# Approximate values from a learned model for real and hypothetical materials (not calculations)

Compound & Symmetry & System & Functional & Remark & Result \\
\hline
Mn5Ag(111) & No. 10 & - & ML-r²SCAN & - & work function 4.15 eV \\
MgAl4Se7 & No. 5 & - & ML-HSEsol & - & electronic permittivity 5.12 \\
V3Ir/GaN(000-1) stack & - & - & ML-r2SCAN with HSE06 band edges & this method failed a lab check & electron barrier 1.08 eV \\
rhombohedral dysprosium oxide fluoride & - & Cl atom occupying a F lattice site (ClF), under the most favorable growth conditions for the defect & ML-r2SCAN with HSE06 band edges & further charges may be stable & formation energy with Fermi level in mid gap 1.64 eV \\